# ML estimates for known or invented materials

Calculations on triclinic SnLu2B2O9(001) surface (No. 2) (from the bulk band edges) with ML-r2SCAN yield an ionisation energy of 7.19 eV.
With ML-r2SCAN+rVV10, we obtain for orthorhombic Sr2PoTe4(201) surface (No. 55) (from the bulk band edges) an ionisation energy of 4.74 eV.
Calculations on orthorhombic GaRa2AsSe5(010) surface (No. 36) (from the bulk band edges) with ML-r2SCAN+rVV10 yield an ionisation energy of 5.61 eV.
With ML-r2SCAN, we obtain for tetragonal Zn5Se4S(001) surface (No. 119) (from the bulk band edges) an ionisation energy of 5.67 eV.
With ML-r2SCAN+rVV10, we obtain for monoclinic Sr2Sb2S5(001) surface (No. 14) (from the bulk band edges) an ionisation energy of 5.08 eV.
With ML-HSE06, we obtain for the (001) face of monoclinic ZnP2 (zinc diphosphide) (No. 14) (from the bulk band edges) an ionisation energy of 5.11 eV.
With ML-r2SCAN+U, we obtain for monoclinic Co3Ca4Ba2Te3O18(011) surface (No. 14) (from the bulk band edges) an ionisation energy of 4.77 eV.
With ML-r2SCAN+rVV10, we obtain for monoclinic OsTl2KCl8(001) surface (No. 10) (from the bulk band edges) an ionisation energy of 5.83 eV.
With ML-r2SCAN, we obtain for the (102) surface of CuGaSe2 (I-42d) (from the bulk band edges) an ionisation energy of 5.03 eV.
With ML-HSE06, we obtain for the (001) surface of K3NaNp2Se6 (C2/m) (from the bulk band edges) an ionisation energy of 3.49 eV.
Calculations on orthorhombic Y2SrTe4(112) surface (No. 63) (from the bulk band edges) with ML-r2SCAN+rVV10 yield an ionisation energy of 4.99 eV.
With ML-HSE06, we obtain for triclinic C10H12MnO4P(01-1) surface (No. 2) (from the bulk band edges) an ionisation energy of 6.07 eV.
With ML-r2SCAN+U, we obtain for rhombohedral CrGaF6(10-11) surface (No. 148) (from the bulk band edges) an ionisation energy of 9.35 eV.
Calculations on monoclinic RbMnV2O8(10-1) surface (No. 12) (from the bulk band edges) with ML-HSE06 yield an ionisation energy of 8.75 eV.
Calculations on the (100) surface of MgHg2Cd2Te5 (I-4m2) (from the bulk band edges) with ML-r2SCAN+rVV10 yield an ionisation energy of 5.33 eV.
Calculations on orthorhombic LiLaBaSe3(130) surface (No. 63) (from the bulk band edges) with ML-r2SCAN+rVV10 yield an ionisation energy of 4.76 eV.
Calculations on the (21-30) surface of Na3Ca3InP4 (P63mc) (from the bulk band edges) with ML-HSE06 yield an ionisation energy of 2.88 eV.
With ML-r2SCAN+rVV10, we obtain for rhombohedral GdTlTe2(0001) surface (No. 166) (from the bulk band edges) an ionisation energy of 3.40 eV.
Calculations on the (100) surface of Y2Se5 (I4/m) (from the bulk band edges) with ML-HSE06 yield an ionisation energy of 5.86 eV.
Calculations on orthorhombic SnB4Te7(210) surface (No. 31) (from the bulk band edges) with ML-HSE06 yield an ionisation energy of 4.97 eV.
Calculations on tetragonal Rb2PoBr6(100) surface (No. 128) (from the bulk band edges) with ML-HSE06 yield an ionisation energy of 7.02 eV.
Calculations on the (11-23) face of hexagonal Na3P (sodium phosphide) (No. 194) (from the bulk band edges) with ML-HSE06 yield an ionisation energy of 2.88 eV.
Calculations on rhombohedral BaLi3KB6O12(0001) surface (No. 148) (from the bulk band edges) with ML-r2SCAN yield an ionisation energy of 4.99 eV.
With ML-HSE06, we obtain for the (10-11) surface of Ba2MnAl6O12 (R-3) (from the bulk band edges) an ionisation energy of 5.26 eV.
Calculations on orthorhombic VLa3CaO8(011) surface (No. 63) (from the bulk band edges) with ML-HSE06 yield an ionisation energy of 6.45 eV.
With ML-HSE06, we obtain for orthorhombic PtGeS(010) surface (No. 29) (from the bulk band edges) an ionisation energy of 6.30 eV.
Calculations on the (10-16) face of hexagonal CsMgCl3 (cesium magnesium chloride) (No. 194) (from the bulk band edges) with ML-r2SCAN+rVV10 yield an ionisation energy of 7.50 eV.
Calculations on monoclinic PuHgLiO5(110) surface (No. 15) (from the bulk band edges) with ML-HSE06 yield an ionisation energy of 7.75 eV.
Calculations on the (001) surface of BaY2S4 (Pnma) (from the bulk band edges) with ML-HSE06 yield an ionisation energy of 6.21 eV.
Calculations on rhombohedral FeUSrBaO6(11-20) surface (No. 160) (from the bulk band edges) with ML-r2SCAN+U yield an ionisation energy of 4.91 eV.
With ML-r2SCAN, we obtain for monoclinic MgTe2O5(10-1) surface (No. 14) (from the bulk band edges) an ionisation energy of 6.49 eV.
Calculations on the (101) face of tetragonal Lu2Si2O7 (lutetium pyrosilicate) (No. 96) (from the bulk band edges) with ML-HSE06 yield an ionisation energy of 8.47 eV.